Estimated by a model fitted to DFT

Task: estimate the ML-HSE06 hybrid DFT result for Ca on In's site next to Hf on In's site in bixbyite In2O3 (space group Ia-3) (remark: shallow levels aren't counted).
Answer: (+1/0) thermodynamic transition level above the valence band edge 0.32 eV

Task: estimate the surrogate HSE06 hybrid DFT result for Al on Sn's site next to interstitial Fe in rutile SnO2 (space group P42/mnm) (remark: shallow levels aren't counted).
Answer: (+2/+1) thermodynamic transition level above the valence band edge 1.34 eV